Calculated results with some random noise added

approximate HSE06 hybrid DFT predicts that the (Sc_Ga–Li_Ga) defect complex in GaN has an E_b (isolated defects minus complex) for (Li_Ga–Sc_Ga)^2- from Li_Ga^2- + Sc_Ga^0 of 0.21 eV.

approximate HSE06 hybrid DFT gives the (Se_Si–Sb_Si) defect complex in Si a (1+/0) thermodynamic transition level below the conduction band edge of -0.64 eV.

approximate HSE06 hybrid DFT gives the (P_C–As_C) defect complex in cubic C [Fd-3m] (remark: As_C–P_C(-1) has rearranged away from the named sites; the host may rearrange around As_C–P_C(-1); As_C–P_C(-2) has rearranged away from the named sites; the host may rearrange around As_C–P_C(-2)) a (1-/2-) thermodynamic transition level above the valence band edge of 5.42 eV.

approximate HSE06 hybrid DFT gives the (Si_Hf–F_O) defect complex in baddeleyite-type HfO2 a (1+/0) thermodynamic transition level above the valence band edge of 4.63 eV.

approximate HSE06 hybrid DFT gives the (S_O–Li_Ga) defect complex in monoclinic Ga2O3 (remark: Li_Ga–S_O(+4) has rearranged away from the named sites; S_O(+4) may not be converged; the host may rearrange around S_O(+4)) an E_b (isolated defects minus complex) for (Li_Ga–S_O)^4+ from Li_Ga^0 + S_O^4+ of 6.27 eV.

approximate HSE06 hybrid DFT predicts that C hopping between interstitial positions in tetragonal OSn [P4/nmm] (tetragonal, doubly negative) (remark: In r2SCAN a form with the displaced host atom further from the guest, or the host further rearranged, lies up to 0.8 eV below the lowest compact form) has a migration energy in the (0 0 1) plane of 1.21 eV.

approximate r2SCAN meta-GGA predicts that N migration by the interstitial mechanism in GeO2 [P42/mnm] (rutile, charge +1) has an E_m (3D) of 1.1 eV.

approximate HSE06 hybrid DFT predicts that the (Na_i–C_O) defect complex in α-quartz O2Si has a (0/1-) thermodynamic transition level above the valence band edge of 4.6 eV.

approximate HSE06 hybrid DFT gives the (C_N–B_Si) defect complex in orthorhombic N2OSi2 [Cmc2_1] (remark: B_Si–C_N can rearrange into a lower defect) an E_b (isolated defects minus complex) for n-type limit, E_F = E_c of -1.29 eV.

approximate HSE06 hybrid DFT predicts that the (Ge_Al–Ga_Al) defect complex in α-Al2O3 [R-3c] has an E_b (isolated defects minus complex) for (Ga_Al–Ge_Al)^1+ from Ga_Al^0 + Ge_Al^1+ of -0.21 eV.

approximate r2SCAN meta-GGA gives the O–vacancy pair moving on the F sublattice in orthorhombic F3Y [Pnma] (orthorhombic, net charge 0) an E_m (3D) of 0.69 eV.

approximate r2SCAN meta-GGA gives Br hopping between interstitial positions in SeZn (singly negative) an E_m (3D) of 0.17 eV.